ML-r2SCAN+rVV10 with HSE06 band edges gives tetragonal Cu$_{2}$ZnSnSe$_{4}$(100)/cubic CaS(100), fit 2 a valence band step from the substrate to the film of 0.29 eV.
ML-r2SCAN+rVV10 with HSE06 band edges predicts that F-43m GaN(110) on F-43m AlSb(110) has a valence band step from the substrate to the film of -1.79 eV.